Zn3Fe12Ni3S8O16 (F-43m), at 300 K
functional: ML-r2SCAN+U
κ_lat without phonon-isotope scattering: 8 W/m-K

MgNiScO₄ (No. 12), at 300 K
functional: ML-r²SCAN
κ_lat without phonon-isotope scattering: 16 W/m-K

RbGd(CO₃)₂ (No. 2), at 300 K
functional: ML-r²SCAN
κ_lat without phonon-isotope scattering: 1.2 W/m-K

CaGa₂N₂ (No. 166)
functional: ML-r²SCAN
lattice contribution to the thermal conductivity at 300 K (directional average, single isotope per element, r2SCAN + BTE): 24 W/m-K

HfZrCl₈ (No. 9), at 300 K
functional: ML-r2SCAN+rVV10
κ_lat without phonon-isotope scattering: 0.7 W/m-K

Sr₃Si₆O₉N₄ (No. 143), temperature: 300
functional: ML-r²SCAN
lattice contribution to the thermal conductivity at 300 K (directional average, single isotope per element, r2SCAN + BTE): 2.0 W/m-K

TlCuHfS3 (Pnma)
functional: ML-r2SCAN+rVV10
lattice contribution to the thermal conductivity at 300 K (directional average, single isotope per element, r2SCAN + BTE): 1.1 W/m-K

ScSnSbS₅ (No. 11), temperature: 300
functional: ML-r2SCAN+rVV10
lattice contribution to the thermal conductivity at 300 K (directional average, single isotope per element, r2SCAN + BTE): 2.6 W/m-K

GaCrMo₂O₈ (No. 8), at 300 K
functional: ML-r2SCAN+U
κ_lat without phonon-isotope scattering: 10 W/m-K

Ba₃Nb₂O₃S₄ (No. 173), at 300 K
functional: ML-r²SCAN
κ_lat without phonon-isotope scattering: 1.9 W/m-K

Re₂SiO₆ (No. 162), temperature: 300
functional: ML-r²SCAN
lattice contribution to the thermal conductivity at 300 K (directional average, single isotope per element, r2SCAN + BTE): 58 W/m-K

AlInGa₄S₇ (No. 1)
functional: ML-r²SCAN
lattice contribution to the thermal conductivity at 300 K (directional average, single isotope per element, r2SCAN + BTE): 2.7 W/m-K

BaZnCuSF3 (P-1)
functional: ML-r²SCAN
lattice contribution to the thermal conductivity at 300 K (directional average, single isotope per element, r2SCAN + BTE): 1.2 W/m-K

ZrOTe (No. 198), temperature: 300
functional: ML-r²SCAN
lattice contribution to the thermal conductivity at 300 K (directional average, single isotope per element, r2SCAN + BTE): 7 W/m-K

AgSbO₃ (No. 12), at 300 K
functional: ML-r²SCAN
κ_lat without phonon-isotope scattering: 2.5 W/m-K

KOH·H₂O (No. 14), at 300 K
functional: ML-r²SCAN
κ_lat without phonon-isotope scattering: 1.5 W/m-K